According to ML-r2SCAN+rVV10 with HSE06 band edges, a Te₂O₅(001)/Sr₂ZnN₂(001) heterostructure has a band offset VBM(Te₂O₅) − VBM(Sr₂ZnN₂) of -2.5 eV.